Neural-network predictions for known or invented materials:

Calculations on B4 Mn1 Nb1 in No. 191 with ML-r2SCAN meta-GGA yield an interband ε2 at 1.25 eV of 28. Calculations on Hf9 In4 Sb8 Sc3 Th12 in No. 189 with ML-r2SCAN meta-GGA yield an interband ε2 at 1.25 eV of 29. Calculations on Pu3GaBr3 in I4132 with ML-r2SCAN+rVV10 yield an interband ε2 at 1.25 eV of 11. With ML-r2SCAN meta-GGA, we obtain for Gd3Ti8Mn2N7 in I4/mmm an interband ε2 at 1.25 eV of 21. With ML-r2SCAN meta-GGA, we obtain for Ca1 Y5 Zn6 in No. 65 an interband ε2 at 1.25 eV of 15. With ML-r2SCAN meta-GGA, we obtain for Au1 Ga3 Rh4 in No. 123 an interband ε2 at 1.25 eV of 26. With ML-r2SCAN meta-GGA, we obtain for Sc5MoBi2Sb in P4/mmm an interband ε2 at 1.25 eV of 20. With ML-r2SCAN meta-GGA, we obtain for Ca2 Ge1 N1 Sr1 in No. 123 an interband ε2 at 1.25 eV of 3.9.